compound & space group & functional & formation energy from the elements [eV atom⁻¹] \\
\hline
Rb$_{3}$Ac$_{2}$AuS$_{4}$ & P2$_{1}$/c & ML-HSE06+D3 & -1.72 \\